A fitted model's guesses for known or invented materials

Calculations on orthorhombic Bi$_{2}$TiO$_{5}$(310) (No. 36) (from the bulk band edges) with ML-DFT (r2SCAN) yield an E$_{vac}$ − E$_{VBM}$ of 7.1 eV.
With ML-hybrid DFT (HSE06), we obtain for the (11-1) surface of Al14Sb7As8P3 (C2/c) (from the bulk band edges) an E$_{vac}$ − E$_{VBM}$ of 5.3 eV.
Calculations on the (110) surface of NaLiSeO4 (I-4) (from the bulk band edges) with ML-hybrid DFT (HSE06) yield an E$_{vac}$ − E$_{VBM}$ of 9.2 eV.
With ML-hybrid DFT (HSE06), we obtain for monoclinic MgHfSn$_{2}$O$_{7}$(100) (No. 5) (from the bulk band edges) an E$_{vac}$ − E$_{VBM}$ of 8.7 eV.
Calculations on the (001) surface of CuP4 (C2/c) (from the bulk band edges) with ML-hybrid DFT (HSE06) yield an E$_{vac}$ − E$_{VBM}$ of 5.2 eV.
With ML-hybrid DFT (HSE06), we obtain for orthorhombic RbKP$_{3}$(111) (No. 69) (from the bulk band edges) an E$_{vac}$ − E$_{VBM}$ of 2.9 eV.
Calculations on trigonal SrRu$_{2}$O$_{6}$(0001) (No. 162) (from the bulk band edges) with ML-DFT (r2SCAN) yield an E$_{vac}$ − E$_{VBM}$ of 3.8 eV.
Calculations on the (10-11) surface of CaAgP (P63/mmc) (from the bulk band edges) with ML-hybrid DFT (HSE06) yield an E$_{vac}$ − E$_{VBM}$ of 2.5 eV.